Surrogate-model predictions

Formula	Symmetry	Case	Functional	Remark	Result
gallium arsenide (GaAs)	-	nearest-neighbor V(Ga)–K(i) pair	surrogate HSE06	shallow levels aren't counted	E(0/-1) - E_VBM 0.13 eV
wurtzite BeO	P63mc	Y on Be's site next to Zn on Be's site	estimated HSE06	shallow levels aren't counted	E(-1/-3) - E_VBM 9.05 eV
hafnium silicate (HfSiO4)	I4_1/amd, tetragonal	nearest-neighbor Se(O)–Ti(Si) pair	ML-predicted HSE06	-	Eb (positive means attraction) for Fermi level at the conduction band minimum 0.4 eV
monoclinic gallium oxide	-	nearest-neighbor V(O)–Mn(i) pair	ML-estimated HSE06	-	Eb (positive means attraction) for V(O)× + Mn(i)•• ⇌ (V(O)–Mn(i))•• 0.59 eV